Estimates from a network trained on simulations for real and hypothetical materials:

ML-r²SCAN predicts that Zr in the Ir matrix (T = 600 K) has an intergranular segregation free energy of -0.77 eV.
ML-r²SCAN predicts that Mo in the Ru matrix (T = 450 K) has an intergranular segregation free energy of -0.16 eV.
ML-r²SCAN predicts that Pd in the Ru matrix (T = 700 K) has an intergranular segregation free energy of -0.38 eV.
ML-r²SCAN gives Cd in Ir at 500 K an intergranular segregation free energy of -0.83 eV.